Calculated results with some random noise added

At the approximate HSE06 level, the nearest-neighbour configuration of the P_Si substitutional defect and the O vacancy in zircon, ZrSiO4 shows an energy lowering upon pairing, P_Si(+1) + v_O(-1) → P_Si–v_O(0) of 1.82 eV.

At the approximate HSE06 level, a nearest-neighbor pair of N at an As site and substitutional C on the As sublattice in zinc-blende GaAs shows a neutral binding energy of -0.28 eV.

At the approximate HSE06 level, interstitial F next to P at a site normally held by Si in 4H-SiC in P63mc shows a binding energy evaluated at the conduction band's bottom of 0.57 eV.

According to approximate HSE06, a Hf_Y substitution next to a N atom occupying an O site in bixbyite Y2O3 has a binding energy of the +1 complex of -0.02 eV.

At the approximate HSE06 level, the Si_Hf-Zr_Hf pair in polar orthorhombic HfO2 shows a binding energy (positive if they attract) (Si_Hf(-2) + Zr_Hf(0) → Si_Hf–Zr_Hf(-2)) of -0.15 eV.

According to approximate HSE06, substitutional P on the Se site next to an extra H atom between lattice sites in 2H-WSe2 has a neutral complex dissociation energy of 2.67 eV.

According to approximate HSE06, the V_O defect as a nearest neighbour of a single H interstitial in sinoite (Si2N2O) (remark: the atom fills the vacancy) has a binding energy at E_F = mid-gap of 1.37 eV.

According to approximate HSE06, Ta on Hf's site next to interstitial O in HfZrO4 in Pc (an ordered alloy) (remark: the host may rearrange around Ta_Hf–O_i(+3); the host may rearrange around O_i(+2)) has a binding energy (positive if they attract) (Ta_Hf(+1) + O_i(+2) → Ta_Hf–O_i(+3)) of -0.49 eV.

At the approximate HSE06 level, a complex of Na at a Ca site and the F vacancy in fluorite CaF2 shows a binding energy (attraction positive) for Na_Ca(-1) + v_F(0) → Na_Ca–v_F(-1) of 0.22 eV.

According to approximate HSE06, the C_O substitutional defect adjacent to Ti at a site normally held by Ga in monoclinic Ga2O3 has a binding energy (positive if they attract) (C_O(-1) + Ti_Ga(0) → C_O–Ti_Ga(-1)) of 0.75 eV.

According to approximate HSE06, the 1NN complex of an interstitial F atom with the Hf_Si substitutional defect in alpha-quartz SiO2 in P3221 (remark: Hf_Si–F_i can rearrange into a lower defect; F_i can rearrange into a lower defect) has an energy released by the reaction Hf_Si(0) + F_i(-1) → Hf_Si–F_i(-1) of 0.7 eV.

At the approximate HSE06 level, one C atom in place of a host Si atom as a nearest neighbour of a single Te atom replacing Si in diamond cubic Si shows a complex binding energy, C_Si(0) + Te_Si(+1) → C_Si–Te_Si(+1) of 0.46 eV.

According to approximate HSE06, Al at a site normally held by Ga as a nearest neighbour of a single As atom replacing N in wurtzite GaN has a neutral-state association energy of -0.53 eV.

According to approximate HSE06, substitutional Hf on the Al site and C substituting for Al on neighbouring sites in α-Al2O3 (remark: C_Al–Hf_Al(-3) has rearranged away from the named sites; the host may rearrange around C_Al–Hf_Al(-3); the host may rearrange around C_Al(-3)) has a binding energy of the -3 complex of 3.09 eV.

According to approximate HSE06, the N_S-Nb_W complex in bulk 2H-WS2 has a binding energy at E_F = the conduction band's bottom of -0.33 eV.

According to approximate HSE06, Zn substituting for Ga paired with a missing Sb atom in zinc-blende GaSb in F-43m (remark: v_Sb can rearrange into a lower defect) has a binding energy of the neutral pair of 1.02 eV.